Estimated by a model fitted to DFT

ML-predicted r²SCAN+rVV10 run on tetragonal NbPd₃ (101) grown on anti-ThCr2Si2-type Gd₂BiO₂ (103) finished: work of interfacial separation = 2.8 J m⁻²